Predictions of a model fitted to DFT for possibly hypothetical materials (not first-principles results)

Q: What does ML-r2SCAN give for LuV4Zn4GaMo2O22 (No. 1)?
A: The hole eff. mass is 18.5 mₑ.

Task: estimate the ML-r2SCAN result for SrCa4Ir (103) (No. 71).
Answer: E_surf 0.49 J/m2

Task: estimate the ML-r2SCAN+rVV10 result for amorphous Hf44La43Ti13 oxide (remark: a learned potential made the glass).
Answer: formation energy relative to the pure elements -3.72 eV per atom

Q: What does ML-r2SCAN give for CuAg3Al7 (No. 156)?
A: The ωp is 5.94 eV.